{"compound": "CrCoB3", "space_group": "Cmcm", "method": "ML-r²SCAN", "specific isochoric heat capacity cv at T = 298 K [J/g·K]": 0.565}
{"compound": "CuInGeTe₄", "space_group": "Imma", "system": "300 K", "method": "ML-r²SCAN+rVV10", "lattice thermal conductivity [W m-1 K-1]": 2.03}
{"compound": "calcium lanthanum ruthenium oxide (Ca₃La₃Ru₇O₁₆)", "space_group": "Pnma", "method": "ML-r²SCAN", "volume per atom [A^3/atom]": 12.6}
{"compound": "Rb3Pb2NpSe6", "space_group": "C2/m", "method": "ML-r²SCAN+rVV10 shifted to the HSE06 gap", "direct absorption onset at α = 1 μm⁻¹ [eV]": 1.13}
{"compound": "magnesium cadmium mercury sulfide (Mg₅Cd₄Hg₃S₁₂)", "space_group": "Pm", "method": "ML-r²SCAN+rVV10 shifted to the HSE06 gap", "α_direct at λ = 589 nm [per μm]": 0.6}
{"compound": "TlSmP₂Se₆", "space_group": "P2₁", "method": "ML-r²SCAN", "remark": "4f levels left out", "estimated derivative of the band gap with respect to ln V [eV]": 2.85}
{"compound": "ytterbium titanium oxide (Yb₃Ti₂O₇)", "space_group": "I4/mmm", "method": "ML-r²SCAN", "pressure coefficient of the band gap dE_g/dP [meV/GPa]": -6}
{"compound": "BaPd2AgIn4", "space_group": "R-3m", "method": "ML-r²SCAN", "figure of merit ρ0λ [×10⁻¹⁶ Ω m²]": 16.0}